Estimated by a model fitted to DFT

HfO2 in Pca21, Li on Hf's site next to Ta on Hf's site / ML-HSE06 / E_bind ((Li_Hf–Ta_Hf)⁻² formed from Li_Hf⁻³ + Ta_Hf⁺¹, energy released on pairing) 0.8 eV